Estimates, from a fitted model

ML-estimated heat of formation [eV atom⁻¹]
TiP8 | -0.35
SrBO2 | -3.0
AgCS2 | 0.06
DyZr3 | -0.06
H5C10N11 | 0.39
Mo1.1Pt0.9 | -0.29
CrBi [#225] | 0.05
ScNb [#229] | -0.03
LiH2ClSe | -0.9
Pb2AlF7 | -2.9
W2PbO7 | -2.0
RbIF2 | -2.0
SnCu8S6 [#31] | -0.31
MoO | -1.4
NiAg3 | 0.13
Mg24Ho5 | -0.05
MgPb | -0.18
Cs2SbHCl6 | -1.5
Pb2HfCl8 | -1.6
NaIH2O [#221] | -1.2
Ni4Gd3 | -0.38
CoTl | 0.23
Hg3N [#221] | 0.36
ReI4 | -0.12
BaCa3Ti6WO19 | -3.3
VH8O8 [#15] | -1.2
Pd3Ga5 | -0.59
FeAlO2 | -2.4
PdF5 | -1.2
TlMo [#227] | 0.35
TaCo5 | -0.13
RhOF | -1.3